Surrogate-model predictions

Task: estimate the ML-HSE06 result for substitutional Mn on the Ga sublattice beside a Lu atom occupying a Ga site in wurtzite GaN.
Answer: stabilization energy of the pair in Lu_Ga(0) + Mn_Ga(-1) → Lu_Ga–Mn_Ga(-1) 0.09 eV

Q: What does estimated HSE06 give for a complex of arsenic replacing an oxygen atom and a Mo_Zr substitution in baddeleyite (ZrO2)?
A: The charge-neutral pair binding energy is 1.87 eV.

Task: estimate the estimated HSE06 result for the Ti_Si-Ti_Si pair in 4H-SiC.
Answer: binding energy (positive if they attract) (Fermi level at the valence band's top) 0.11 eV

Task: estimate the ML-HSE06 result for a copper interstitial beside magnesium replacing a titanium atom in rutile TiO2 (remark: shallow levels aren't counted).
Answer: E(0/-1) − E_VBM 1.88 eV